the interface of BaZrO3 with YScO3 grown on LaLuO3(001) was studied in an ML model of a dielectric-dependent hybrid + SOC (remark: this method failed a lab check), where its electron barrier from the first layer into the second layer equals 1.29 eV.
Within an ML model of a dielectric-dependent hybrid + SOC, the interface of SrHfxTi1−xO3 (x = 0.75) with BaZrxSn1−xO3 (x = 0.75) grown on BiAl0.5Sc0.5O3(001) (remark: this method failed a lab check) is found to have an electron barrier from the first layer into the second layer of 0.63 eV.
the interface of YScO3 with SrZrO3 grown on KNbO3(001) was studied in an ML model of a dielectric-dependent hybrid + SOC (remark: this method failed a lab check), where its electron barrier from the first layer into the second layer equals -1.21 eV.
BaSnO3/Ba0.5Pb0.5TiO3 on SrZr0.25Sn0.75O3(001) was studied in an ML model of a dielectric-dependent hybrid + SOC (remark: this method failed a lab check), where its electron barrier from the first layer into the second layer equals 0.47 eV.
Within an ML model of a dielectric-dependent hybrid + SOC, the interface of LaxY1−xScO3 (x = 0.5) with K0.5Na0.5Ta0.75Nb0.25O3 grown on PrScO3(001) (remark: this method failed a lab check) is found to have an electron barrier from the first layer into the second layer of -2.68 eV.
Within an ML model of a dielectric-dependent hybrid + SOC, the interface of β-Al0.25In0.25Ga1.5O3 with β-(AlxGa1−x)2O3 (x = 0.625) grown on β-Al1.25Ga0.75O3(010) (remark: this method failed a lab check) is found to have an electron barrier from the first layer into the second layer of 1.47 eV.
Within an ML model of a dielectric-dependent hybrid + SOC, the interface of β-Al0.25In0.5Ga1.25O3 with β-(AlxGa1−x)2O3 (x = 0.75) grown on β-Al0.75In0.5Ga0.75O3(010) (remark: this method failed a lab check) is found to have an electron barrier from the first layer into the second layer of 1.59 eV.
Within an ML model of a dielectric-dependent hybrid + SOC, AgNbO3/SrHf0.25Ge0.75O3 on PrScO3(001) (remark: this method failed a lab check) is found to have an electron barrier from the first layer into the second layer of 1.17 eV.
the interface of β-(InxGa1−x)2O3 (x = 0.125) with β-Al1.25In0.5Ga0.25O3 grown on β-Al0.75Ga1.25O3(001) was studied in an ML model of a dielectric-dependent hybrid + SOC (remark: this method failed a lab check), where its electron barrier from the first layer into the second layer equals 0.59 eV.
the interface of SrxCa1−xSnO3 (x = 0.5) with SrHfO3 grown on La0.5Y0.5Ga0.5Sc0.5O3(001) was studied in an ML model of a dielectric-dependent hybrid + SOC (remark: this method failed a lab check), where its electron barrier from the first layer into the second layer equals 1.77 eV.
the interface of La0.5Bi0.5Sc0.5Y0.5O3 with SrTiO3 grown on GdScO3(001) was studied in an ML model of a dielectric-dependent hybrid + SOC (remark: this method failed a lab check), where its electron barrier from the first layer into the second layer equals -1.11 eV.
the interface of KxNa1−xNbO3 (x = 0.5) with NaxAg1−xTaO3 (x = 0.5) grown on KTa0.5Sb0.5O3(001) was studied in an ML model of a dielectric-dependent hybrid + SOC (remark: this method failed a lab check), where its electron barrier from the first layer into the second layer equals 0.80 eV.
the interface of LaScO3 with CaZrxTi1−xO3 (x = 0.75) grown on Ba0.5Sr0.5TiO3(001) was studied in an ML model of a dielectric-dependent hybrid + SOC (remark: this method failed a lab check), where its electron barrier from the first layer into the second layer equals -1.64 eV.
the interface of BaHfxTi1−xO3 (x = 0.75) with BaxSr1−xTiO3 (x = 0.5) grown on BaTi0.5Ge0.5O3(001) was studied in an ML model of a dielectric-dependent hybrid + SOC (remark: this method failed a lab check), where its electron barrier from the first layer into the second layer equals -0.69 eV.
the interface of Sr0.5Pb0.5Hf0.75Sn0.25O3 with SrZrxHf1−xO3 (x = 0.75) grown on Ba0.5Sr0.5Zr0.25Ti0.75O3(001) was studied in an ML model of a dielectric-dependent hybrid + SOC (remark: this method failed a lab check), where its electron barrier from the first layer into the second layer equals 0.74 eV.
Within an ML model of a dielectric-dependent hybrid + SOC, the interface of PbGeO3 with KTaO3 grown on PbHf0.5Sn0.5O3(001) (remark: this method failed a lab check) is found to have an electron barrier from the first layer into the second layer of 1.83 eV.
Within an ML model of a dielectric-dependent hybrid + SOC, the interface of LaScO3 with CaxPb1−xZrO3 (x = 0.5) grown on PrScO3(001) (remark: this method failed a lab check) is found to have an electron barrier from the first layer into the second layer of -0.88 eV.
the interface of KTaO3 with LaAlxSc1−xO3 (x = 0.75) grown on LaLuO3(001) was studied in an ML model of a dielectric-dependent hybrid + SOC (remark: this method failed a lab check), where its electron barrier from the first layer into the second layer equals 2.14 eV.
Within an ML model of a dielectric-dependent hybrid + SOC, the interface of BaxSr1−xHfO3 (x = 0.5) with BaxPb1−xTiO3 (x = 0.5) grown on PrScO3(001) (remark: this method failed a lab check) is found to have an electron barrier from the first layer into the second layer of -2.15 eV.
Within an ML model of a dielectric-dependent hybrid + SOC, SrSn0.25Ti0.75O3/K0.5Na0.5NbO3 on AgTaO3(001) (remark: this method failed a lab check) is found to have an electron barrier from the first layer into the second layer of -0.67 eV.
Within an ML model of a dielectric-dependent hybrid + SOC, β-Al0.75Ga1.25O3/β-Al1.25In0.25Ga0.5O3 on β-Al0.25Ga1.75O3(−201) (remark: this method failed a lab check) is found to have an electron barrier from the first layer into the second layer of 0.19 eV.
Within an ML model of a dielectric-dependent hybrid + SOC, the interface of β-(InxGa1−x)2O3 (x = 0.125) with β-(InxGa1−x)2O3 (x = 0.25) grown on β-Ga2O3(−201) (remark: this method failed a lab check) is found to have an electron barrier from the first layer into the second layer of -0.13 eV.
K0.5Na0.5Nb0.5Sb0.5O3/LaSc0.5Lu0.5O3 on Ba0.5Sr0.5TiO3(001) was studied in an ML model of a dielectric-dependent hybrid + SOC (remark: this method failed a lab check), where its electron barrier from the first layer into the second layer equals 2.43 eV.
the interface of YGaxLu1−xO3 (x = 0.75) with YLuO3 grown on SrTiO3(001) was studied in an ML model of a dielectric-dependent hybrid + SOC (remark: this method failed a lab check), where its electron barrier from the first layer into the second layer equals 0.65 eV.
the interface of BaxPb1−xSnO3 (x = 0.5) with K0.5Ag0.5Nb0.5Sb0.5O3 grown on Ba0.5Ca0.5SnO3(001) was studied in an ML model of a dielectric-dependent hybrid + SOC (remark: this method failed a lab check), where its electron barrier from the first layer into the second layer equals 0.87 eV.
Within an ML model of a dielectric-dependent hybrid + SOC, β-Al0.25In0.5Ga1.25O3/β-Al1.5Ga0.5O3 on β-Ga2O3(−201) (remark: this method failed a lab check) is found to have an electron barrier from the first layer into the second layer of 1.25 eV.
Within an ML model of a dielectric-dependent hybrid + SOC, the interface of LaxBi1−xInO3 (x = 0.5) with Sr0.5Pb0.5Hf0.75Ge0.25O3 grown on KNbO3(001) (remark: this method failed a lab check) is found to have an electron barrier from the first layer into the second layer of 0.03 eV.
Within an ML model of a dielectric-dependent hybrid + SOC, BaZr0.75Ti0.25O3/Ca0.5Pb0.5SnO3 on K0.5Ag0.5TaO3(001) (remark: this method failed a lab check) is found to have an electron barrier from the first layer into the second layer of -0.01 eV.
the interface of β-(AlxGa1−x)2O3 (x = 0.25) with β-Al1.25In0.25Ga0.5O3 grown on β-Al0.75Ga1.25O3(−201) was studied in an ML model of a dielectric-dependent hybrid + SOC (remark: this method failed a lab check), where its electron barrier from the first layer into the second layer equals 0.40 eV.
Within an ML model of a dielectric-dependent hybrid + SOC, the interface of BaxSr1−xTiO3 (x = 0.5) with BaxCa1−xSnO3 (x = 0.5) grown on SrTiO3(001) (remark: this method failed a lab check) is found to have an electron barrier from the first layer into the second layer of 0.14 eV.
Within an ML model of a dielectric-dependent hybrid + SOC, BiYO3/BaZr0.5Sn0.5O3 on KTa0.5Sb0.5O3(001) (remark: this method failed a lab check) is found to have an electron barrier from the first layer into the second layer of 1.42 eV.
Ca0.5Pb0.5ZrO3/Sr0.5Ca0.5SnO3 on Ba0.5Sr0.5TiO3(001) was studied in an ML model of a dielectric-dependent hybrid + SOC (remark: this method failed a lab check), where its electron barrier from the first layer into the second layer equals -1.37 eV.